Neural-network predictions for known or invented materials (not calculations).

BaAg5 (10-10)/YAlO3 (001) Schottky contact | ML-r2SCAN+rVV10 with HSE06 band edges (remark: this method failed a lab check) | n-type Schottky barrier: 3.36 eV
RuB2 (001)/Lu2O3 (110) Schottky contact | ML-r2SCAN+rVV10 with HSE06 band edges (remark: this method failed a lab check) | n-type Schottky barrier: 2.03 eV
Cr2AlC (0001)/BaPdS2 (110) Schottky contact | ML-r2SCAN+rVV10 with HSE06 band edges (remark: this method failed a lab check) | n-type Schottky barrier: 0.12 eV
P63/mmc La(0001) on I41/amd GdVO4(110) | ML-r2SCAN+rVV10 with HSE06 band edges (remark: this method failed a lab check; 4f levels left out) | n-type Schottky barrier: 0.40 eV
MoSi2 (101)/cubic C (111) Schottky contact, coincidence cell 2 | ML-r2SCAN+rVV10 with HSE06 band edges (remark: this method failed a lab check) | n-type Schottky barrier: 4.26 eV
MoN (11-20)/RbPrSe2 (10-14) Schottky contact | ML-r2SCAN+rVV10 with HSE06 band edges (remark: this method failed a lab check; 4f levels left out) | n-type Schottky barrier: 0.65 eV
Al (111)/La2SiO5 (010) Schottky contact | ML-r2SCAN+rVV10 with HSE06 band edges (remark: this method failed a lab check) | n-type Schottky barrier: 1.94 eV
TiN (100)/ferroelectric orthorhombic HfO2 (100) Schottky contact | ML-r2SCAN+rVV10 with HSE06 band edges (remark: this method failed a lab check) | n-type Schottky barrier: 1.50 eV
VTc (110)/FeSi2 (010) Schottky contact | ML-r2SCAN+rVV10 with HSE06 band edges (remark: this method failed a lab check) | n-type Schottky barrier: 1.05 eV
TiGa3 (101)/P2O5 (100) Schottky contact | ML-r2SCAN+rVV10 with HSE06 band edges (remark: this method failed a lab check) | n-type Schottky barrier: 0.82 eV
Rh (100)/BAs (110) Schottky contact | ML-r2SCAN+rVV10 with HSE06 band edges (remark: this method failed a lab check) | n-type Schottky barrier: 1.35 eV
Pm-3m LuMg(110) on Pnma GdScO3(100) | ML-r2SCAN+rVV10 with HSE06 band edges (remark: this method failed a lab check; 4f levels left out) | n-type Schottky barrier: 1.64 eV